These calculated values have been blurred a little, so none is exact

According to approximate hybrid DFT (HSE06), the V$_\text{Ti}$–F$_\text{O}$ complex in rutile TiO$_{2}$ (P4$_{2}$/mnm) (remark: sensitive to the host's soft mode; the host may rearrange around F_O–v_Ti(+1); F_O–v_Ti can rearrange into a lower defect; the host may rearrange around v_Ti(0)) has a pair binding energy (isolated defects minus complex) for (F$_\text{O}$–V$_\text{Ti}$) (q = +1) from F$_\text{O}$ (q = +1) + V$_\text{Ti}$ (q = 0) of 0.4 eV. According to approximate hybrid DFT (HSE06), the H$_\text{i}$–H$_\text{i}$ complex in hexagonal BN has a pair binding energy (isolated defects minus complex) for neutral pair from neutral constituents of 3.88 eV. At the approximate hybrid DFT (HSE06) level, the Ti$_\text{Al}$–Ge$_\text{Al}$ complex in wurtzite AlN (P6$_{3}$mc) shows a (1−/2−) level relative to the valence band maximum of 5.54 eV. At the approximate hybrid DFT (HSE06) level, diffusion of Se-site N via Se vacancies in bulk 2H-WSe$_{2}$ (P6$_{3}$/mmc) (+1 charge state) shows a migration barrier in the (0 0 1) plane of 3.74 eV. According to approximate hybrid DFT (HSE06), the Be$_\text{Ga}$–B$_\text{Ga}$ complex in hexagonal GaN has a (0/1−) level relative to the valence band maximum of 0.86 eV. According to approximate hybrid DFT (HSE06), the Ta$_\text{Hf}$–Lu$_\text{Hf}$ complex in monoclinic HfO$_{2}$ has a pair binding energy (isolated defects minus complex) for Fermi level in the middle of the gap of 0.63 eV. According to approximate hybrid DFT (HSE06), the V$_\text{O}$–Y$_\text{Zr}$ complex in ZrHfO$_{4}$ (Pc) (ordered mixed crystal) has a pair binding energy (isolated defects minus complex) for neutral pair from neutral constituents of 3.61 eV. According to approximate hybrid DFT (HSE06), the Zr$_\text{Al}$–Mg$_\text{Al}$ complex in corundum (Al$_{2}$O$_{3}$) has a (1+/0) level relative to the valence band maximum of 0.48 eV.